Estimated by a model fitted to DFT

LuMg(100) deposited on Ag3Sn(001) | ML-r2SCAN+rVV10 | ideal work of separation (W_sep) 2.61 J/m^2
CoCr2O4(100) deposited on SrS2(001) | ML-r2SCAN+rVV10 | ideal work of separation (W_sep) 2.1 J/m^2
Au(111) deposited on Cr2AlC(0001) | ML-r2SCAN+rVV10 | ideal work of separation (W_sep) 3.8 J/m^2
MoC(10-10) deposited on LuNiSb(100) | ML-r2SCAN+rVV10 (remark: this method failed a lab check: work of separation) | ideal work of separation (W_sep) 3.46 J/m^2
CuAu(110) deposited on AlB2-type YSi2(11-20) | ML-r2SCAN+rVV10 | ideal work of separation (W_sep) 2.23 J/m^2
NbAs(103) deposited on LaTe(100) | ML-r2SCAN+rVV10 | ideal work of separation (W_sep) 1.57 J/m^2
wurtzite CuI(11-20) deposited on trigonal GeO2(10-11) | ML-r2SCAN+rVV10 | ideal work of separation (W_sep) 0.35 J/m^2
Im-3m Li(111) on Fd-3m LiGa(111) | ML-r2SCAN+rVV10 | ideal work of separation (W_sep) 1.13 J/m^2
Pd2Si(11-21) deposited on Pd2Ge(11-21) | ML-r2SCAN+rVV10 | ideal work of separation (W_sep) 3.13 J/m^2
Fddd TiSi2(001) on Pnma PbBr2(001) | ML-r2SCAN+rVV10 (remark: this method failed a lab check: work of separation) | ideal work of separation (W_sep) 0.96 J/m^2
NdPt2(110) deposited on LaSn3(110) | ML-r2SCAN+rVV10 | ideal work of separation (W_sep) 2.59 J/m^2
Ta2B(001) deposited on Y2C3(100) | ML-r2SCAN+rVV10 | ideal work of separation (W_sep) 3.36 J/m^2